{"compound": "Cu2NiO4", "space_group": "#15", "system": "migration of the copper vacancy, ion charge: 3, path: the easiest", "method": "ML-HSE06 on a learned potential's paths", "Em [eV]": 1.27}